Approximate values: calculated results with some random noise added.

With exchange and correlation described by approximate r²SCAN with HSE06 band edges, the hole Schottky barrier for V3Pd/c-BN(001) (remark: this method failed its lab check) is 2.41 eV.
Going by approximate DFT (r2SCAN), the GB segregation energy E_seg per defect for a Σ3(111) grain boundary in W with S for its tight atom should be -3.6 eV.
Property: (4−/2−) CTL above the VBM; system: an oxygen vacancy in wurtzite BeO (remark: some electrons of v_O(-4) may be the host's own; v_O(-4) has rearranged away from the named sites; v_O(-4) may not be converged; the host may rearrange around v_O(-4)); approximate DFT (r2SCAN) value: about 7.7 eV.
In the approximate DFT (r2SCAN) description of sodium at the zinc position neighboring a zinc vacancy in zinc-blende ZnS (remark: Na_Zn–v_Zn can rearrange into a lower defect), the metastable (2−/−) CTL above the VBM is about 1.39 eV.
For a system consisting of a film of a-Pr0.7Al0.3O1.5 on 4H-SiC (remark: a learned potential made the glass; this method failed a lab check: barrier for electrons; 4f levels left out), the approximate r²SCAN with hybrid band edges electron injection barrier is about 0.2 eV.
Approximate r²SCAN+rVV10 | FePt(001) [P4/mmm] on a GeTe(100) [Fm-3m] substrate (remark: this method failed a lab check: work of separation) | work of separation | about 2.40 J m⁻²
